These calculated values have been blurred a little, so none is exact.

Within the approximate r2SCAN approximation, the diffusion barrier in the (0 1 0) plane (upper limit) for Mg(i) diffusion in ordered ferroelectric Hf0.5Zr0.5O2 (2+ charge state) takes the value 3.06 eV.
Result for F(i) diffusion in zircon-type ZrSiO4 (1- charge state), approximate r2SCAN level, upper-bound migration barrier for 3D percolation: about 0.05 eV.
Based on approximate r2SCAN, the upper-bound migration barrier for 3D percolation for N(i) diffusion in monoclinic ZrO2 (3+ charge state) is estimated at about 2.54 eV.
The upper-bound migration barrier for 3D percolation obtained with approximate r2SCAN for Ag(i) diffusion in α-quartz SiO2 (1+ charge state) is about 0.57 eV.
Within approximate r2SCAN, the upper-bound migration barrier for 3D percolation for diffusion of the N(Si)-V(Si) complex in 4H-SiC (1+ charge state) (remark: In r2SCAN a form with the empty site further from the guest, or the host further rearranged, lies up to 0.9 eV below the lowest compact form; In r2SCAN the search met a form with two or more host atoms on other elements' sites, 7.3 eV under the path's top; The program warned of excitonic_instability at the lowest form or on the highest hop, so an electronic state may not be the lowest; At the highest saddle the closed shell isn't the lowest electronic state) comes to about 7.4 eV.
For reference, the approximate r2SCAN upper-bound migration barrier for 3D percolation for Ru(i) diffusion in garnet Y3Al5O12 (1+ charge state, unpaired electrons: 1) is about 0.6 eV.
Going by approximate r2SCAN, the upper-bound migration barrier for 3D percolation for diffusion of the N(O)-V(O) complex in monoclinic HfO2 (1- charge state) should be about 3.17 eV.
Property: diffusion barrier in the (0 1 0) plane (upper limit); system: N migration by the vacancy mechanism in HfO2 (Pca21, polar orthorhombic, on O's site, paired with a vacancy of O, charge -1) (remark: The program warned of excitonic_instability at the lowest form or on the highest hop, so an electronic state may not be the lowest; At the highest saddle the closed shell isn't the lowest electronic state; If the spin changes on the way, to 2 unpaired electrons, the barrier in HSE06 could be as low as 3.03 eV); approximate r2SCAN value: about 3.32 eV.
Note that the approximate r2SCAN upper-bound migration barrier for 3D percolation for K migration by the interstitial mechanism in GeO2 (P42/mnm, rutile, charge +1) is 2.4 eV.
In this work, the upper-bound migration barrier for 3D percolation for diffusion of the S(O)-V(O) complex in rutile TiO2 (2+ charge state) at the approximate r2SCAN level is about 1.8 eV.
In approximate r2SCAN, the upper-bound migration barrier for 3D percolation associated with Br(i) diffusion in rutile GeO2 (1+ charge state) is about 1.25 eV.
Result for diffusion of the Zn(Be)-V(Be) complex in wurtzite BeO (2- charge state), approximate r2SCAN level, upper-bound migration barrier for 3D percolation: 1.88 eV.
The upper-bound migration barrier for 3D percolation that approximate r2SCAN assigns to In migration by the vacancy mechanism in TaN (P-6m2, WC-type, on Ta's site, paired with a vacancy of Ta) is 3.74 eV.
The upper-bound migration barrier for 3D percolation obtained with approximate r2SCAN for diffusion of the Hf(Ge)-V(Ge) complex in rutile GeO2 (4- charge state) is 3.32 eV.
Density functional theory with approximate r2SCAN puts the upper-bound migration barrier for 3D percolation for O(i) diffusion in hcp Co at about 1.0 eV.
Turning to P(i) diffusion in bulk 2H-WS2 (1- charge state), the approximate r2SCAN upper-bound migration barrier for 3D percolation amounts to about 4.9 eV.
